Machine-learning estimates, not calculations

rhombohedral Zr3O(0001)/cubic TmAu(110) interface / ML-estimated r2SCAN+rVV10 / interface separation energy: 3 J m-2
R-3c ZnCO3(10-14) on Fm-3m KBr(100) / ML-estimated r2SCAN+rVV10 / interface separation energy: 0.4 J m-2